Machine-learning estimates, not calculations

| Formula | Functional | Remark | Ideal work of separation (W_sep) [J/m²] |
|---|---|---|---|
| FeNi3(100)/ZnP2(001) | surrogate r2SCAN+rVV10 | this method failed a lab check: work of separation | 2.8 |
| P4/mmm TiAlN2(001) [rock salt (100)] on Pm-3m BaZrO3(100) | surrogate r2SCAN+rVV10 | this method failed a lab check: work of separation | 3 |
| ZrRu(110)/AlGaN2(010) [wurtzite (10-10)] | surrogate r2SCAN+rVV10 | this method failed a lab check: work of separation | 2.8 |
| Ta4AlC3(0001)/Tl(0001) | surrogate r2SCAN+rVV10 | - | 2.2 |
| MgF2(110)/BaO(100) | surrogate r2SCAN+rVV10 | - | 0.4 |
| ScS(100)/PdSb2(110) | surrogate r2SCAN+rVV10 | - | 1.3 |
| OsSi(110)/ZrSe3(001) | surrogate r2SCAN+rVV10 | - | 1 |
| Pb(100)/Cu2GeTe3(010) | surrogate r2SCAN+rVV10 | - | 0.5 |
| ZrSi2(010)/Co2Si(100) | surrogate r2SCAN+rVV10 | - | 5.7 |
| Rh2P(100)/YAg(110) | surrogate r2SCAN+rVV10 | - | 4.1 |
| Pnma PdGe(011) on Pnma PtGe(011) | surrogate r2SCAN+rVV10 | - | 2.5 |
| CuSe2(010)/ScNbO4(110) | surrogate r2SCAN+rVV10 | this method failed a lab check: work of separation | 0.5 |
| HfSe2(0001)/BP(110) | surrogate r2SCAN+rVV10 | - | 0.3 |
| I41md TaP(001) on P21/m HfTe3(001) | surrogate r2SCAN+rVV10 | - | 2.8 |
| InGaAs2(100) [zincblende (110)]/ZnCr2O4(110) | surrogate r2SCAN+rVV10 | - | 1.4 |
| Ta2Si(211)/RbNdS2(10-14) | surrogate r2SCAN+rVV10 | this method failed a lab check: work of separation | 1.2 |
| Cu3Au(100)/t-ZrO2(100) | surrogate r2SCAN+rVV10 | this method failed a lab check: work of separation | 1.4 |
| Ag(111)/Au(100) | surrogate r2SCAN+rVV10 | - | 2.4 |
| Cu2WS4(001)/SiO2(001) [I-42d] | surrogate r2SCAN+rVV10 | - | 0.4 |
| Zr3O(0001)/BiNbO4(010) | surrogate r2SCAN+rVV10 | this method failed a lab check: work of separation | 2.1 |
| CuTe(001)/NaBr(110) | surrogate r2SCAN+rVV10 | this method failed a lab check: work of separation | 0.2 |
| TaB(010)/PdTe(10-10) | surrogate r2SCAN+rVV10 | - | 3.5 |
| tetragonal YSi2(001)/Cr3C2(001) | surrogate r2SCAN+rVV10 | - | 4 |
| NbSi2(10-10)/PrMg(110) | surrogate r2SCAN+rVV10 | - | 2.7 |